Estimated by a model fitted to DFT

Within ML-r2SCAN+rVV10, a TaMoN(001)/DyNiSb(100) stack (remark: this method failed a lab check: work of separation) is found to have a work of separation of 1.97 J/m².
a Cu(110)/MgTe2(110) stack was studied in ML-r2SCAN+rVV10 (remark: this method failed a lab check: work of separation), where its work of separation equals 1.72 J/m².
Ccce AuSn4(001) on R-3m CuInO2(01-12) was studied in ML-r2SCAN+rVV10 (remark: this method failed a lab check: work of separation), where its work of separation equals 0.84 J/m².
Within ML-r2SCAN+rVV10, P42/mnm Ti2N(110) on R-3 CaPtF6(01-12) (remark: this method failed a lab check: work of separation) is found to have a work of separation of 5.78 J/m².